These calculated values have been blurred a little, so none is exact.

When diffusion of B-site In via B vacancies in zinc-blende boron monoarsenide (F-43m, no. 216, triply negative) (remark: The r2SCAN search in 216 sites also met a path whose top is at only about 3.4 eV) is treated with approximate r2SCAN meta-GGA, the highest saddle-point energy for solute jumps is about 1.05 eV.
For S migration by the vacancy mechanism in SiC (F-43m, 3C, on Si's site, paired with a vacancy of Si, charge 0, unpaired electrons: 2), the approximate HSE06 hybrid DFT highest saddle-point energy for solute jumps is 1.6 eV.
Going by approximate r2SCAN meta-GGA, the highest saddle-point energy for solute jumps for diffusion of Ta-site Ge via Ta vacancies in bcc elemental tantalum (Im-3m, no. 229) should be 0.4 eV.
In this work, the highest saddle-point energy for solute jumps for Hf migration by the vacancy mechanism in Ga2O3 (C2/m, β-phase, on Ga's site, paired with a vacancy of Ga, charge -2) (remark: r2SCAN's barrier changed by -0.35 eV from the smaller supercell to the larger, so it may not be converged in the cell's size) at the approximate r2SCAN meta-GGA level is 2.09 eV.
The value we adopt for the approximate r2SCAN meta-GGA highest saddle-point energy for solute jumps of diffusion of Al-site Zn via Al vacancies in corundum aluminum(III) oxide (R-3c, no. 167, net charge -4) (remark: The guest and the vacancy have formal charges of one sign, so they may repel, and be kept together only by the definition) is about 1.76 eV.
At the approximate r2SCAN meta-GGA level, the highest saddle-point energy for solute jumps for diffusion of Si-site P via Si vacancies in fluorite-type nickel disilicide (Fm-3m, no. 225) is about 1.24 eV.
For diffusion of O-site Cl via O vacancies in hexagonal lanthanum sesquioxide (P-3m1, no. 164, singly positive) (remark: If the spin changes on the way, to 2 unpaired electrons, the barrier in r2SCAN could be as low as 2.40 eV; If the spin changes on the way, to 2 unpaired electrons, the barrier in HSE06 could be as low as 2.57 eV), the highest saddle-point energy for solute jumps at the approximate r2SCAN meta-GGA level of theory is 1.6 eV.
Applied to Ru migration by the vacancy mechanism in Ta (Im-3m, bcc, on Ta's site, paired with a vacancy of Ta), approximate r2SCAN meta-GGA gives the highest saddle-point energy for solute jumps as 2.6 eV.
Approximate HSE06 hybrid DFT predicts the highest saddle-point energy for solute jumps for diffusion of Ga-site B via Ga vacancies in zinc-blende gallium monophosphide (F-43m, no. 216, triply negative) (remark: The lowest form's or the saddle's largest moves, in the smaller cell and then in HSE06, add up to over 0.8 Å, so HSE06's value is less sure) to be about 3.52 eV.
When diffusion of Ta-site Ru via Ta vacancies in rock-salt tantalum(IV) carbide (Fm-3m, no. 225) (remark: The lowest form has the vacancy as far from the guest as the definition allows, so they may repel, and be kept together only by the definition) is treated with approximate r2SCAN meta-GGA, the highest saddle-point energy for solute jumps is about 3.49 eV.
The entry for Zn migration by the vacancy mechanism in BN (F-43m, zinc-blende, on B's site, paired with a vacancy of B, charge -4) (remark: The guest and the vacancy have formal charges of one sign, so they may repel, and be kept together only by the definition) records the approximate r2SCAN meta-GGA highest saddle-point energy for solute jumps as 1.6 eV.
Within the approximate HSE06 hybrid DFT approximation, the highest saddle-point energy for solute jumps for Al migration by the vacancy mechanism in Sc2O3 (Ia-3, bixbyite, on Sc's site, paired with a vacancy of Sc, charge -3) takes the value about 1.57 eV.
For the highest saddle-point energy for solute jumps of diffusion of O-site C via O vacancies in corundum aluminum(III) oxide (R-3c, no. 167, doubly negative) (remark: At the highest saddle the closed shell isn't the lowest electronic state), approximate r2SCAN meta-GGA yields about 3.9 eV.
The short answer is that the approximate r2SCAN meta-GGA highest saddle-point energy for solute jumps for diffusion of Al-site Be via Al vacancies in corundum aluminum(III) oxide (R-3c, no. 167, net charge -4) (remark: The guest and the vacancy have formal charges of one sign, so they may repel, and be kept together only by the definition) is 0.7 eV.
Within approximate HSE06 hybrid DFT, the highest saddle-point energy for solute jumps for diffusion of Al-site Hf via Al vacancies in wurtzite aluminium nitride (P63mc, no. 186, doubly negative) comes to about 0.84 eV.
Our approximate r2SCAN meta-GGA estimate of the highest saddle-point energy for solute jumps for diffusion of Al-site Zn via Al vacancies in zinc-blende aluminium arsenide (F-43m, no. 216, net charge -4) (remark: The guest and the vacancy have formal charges of one sign, so they may repel, and be kept together only by the definition) is 1.53 eV.
The approximate r2SCAN meta-GGA value of the highest saddle-point energy for solute jumps for diffusion of Au-site Mo via Au vacancies in fcc gold (Fm-3m, no. 225) is 1.32 eV.
We report the approximate HSE06 hybrid DFT highest saddle-point energy for solute jumps for diffusion of Al-site Si via Al vacancies in θ-aluminum(III) oxide (C2/m, no. 12, doubly negative) as about 3.26 eV.
